# ML estimates for known or invented materials

We ran ML-r2SCAN+rVV10 on Cs6Te2S (#162) and found that its mean electron effective mass is 0.34 m_e.

We ran ML-r2SCAN meta-GGA on Sr2SeF2 (#139) and found that its mean electron effective mass is 0.65 m_e.

When Cd3BeS8 (#212) is calculated with ML-r2SCAN+rVV10, the mean electron effective mass is 0.82 m_e.

We ran ML-r2SCAN meta-GGA on Ca9Al4Si2Ir3O28 (#148) and found that its mean electron effective mass is 4.6 m_e.

When In2IrO6 (#14) is calculated with ML-r2SCAN meta-GGA, the mean electron effective mass is 2.33 m_e.

We ran ML-r2SCAN+U on KGaAlF6 (P312) and found that its mean electron effective mass is 1.23 m_e.

When SmPtGeBr7 (C2/m) is calculated with ML-r2SCAN+rVV10, the mean electron effective mass is 1.07 m_e.

When LiCeSeTe (P4/nmm) is calculated with ML-r2SCAN meta-GGA, the mean electron effective mass is 9.0 m_e.

When La3NpP2N8 (P-3m1) is calculated with ML-r2SCAN meta-GGA, the mean electron effective mass is 4.8 m_e.

We ran ML-r2SCAN meta-GGA on Na2LiAgSe2 (#72) and found that its mean electron effective mass is 0.229 m_e.

When ScMnO3 (#11) is calculated with ML-r2SCAN+U, the mean electron effective mass is 1.83 m_e.

When ordered Cs0.5K0.5PuAgCl6 (#107) is calculated with ML-r2SCAN+U, the mean electron effective mass is 20.1 m_e.

We ran ML-r2SCAN+rVV10 on (H3O)BF4 (#2) and found that its mean electron effective mass is 0.62 m_e.

We ran ML-r2SCAN+rVV10 on NbTeOF7 (#8) and found that its mean electron effective mass is 7.9 m_e.

When C16H26B2Br2O8 (#1) is calculated with ML-r2SCAN+rVV10, the mean electron effective mass is 7.5 m_e.

When IrH2Br6 (#15) is calculated with ML-r2SCAN+rVV10, the mean electron effective mass is 8.1 m_e.

When Na2CaMgSb2 (#26) is calculated with ML-r2SCAN+rVV10, the mean electron effective mass is 0.36 m_e.

When Ba3Cd4C4O16 (#20) is calculated with ML-r2SCAN meta-GGA, the mean electron effective mass is 0.59 m_e.

When cesium triborate (#19) is calculated with ML-r2SCAN meta-GGA, the mean electron effective mass is 0.57 m_e.

When Li4Mo3O8 (#5) is calculated with ML-r2SCAN+U, the mean electron effective mass is 7.2 m_e.

We ran ML-r2SCAN meta-GGA on Lu2Ti2O5Se2 (#65) and found that its mean electron effective mass is 1.09 m_e.

We ran ML-r2SCAN+rVV10 on ordered Sr0.75Ca0.25Se (#65) and found that its mean electron effective mass is 0.39 m_e.

When C14H16O4S (#15) is calculated with ML-r2SCAN+rVV10, the mean electron effective mass is 7.0 m_e.

We ran ML-r2SCAN+rVV10 on PaTi2N3O14 (Pnma) and found that its mean electron effective mass is 8.4 m_e.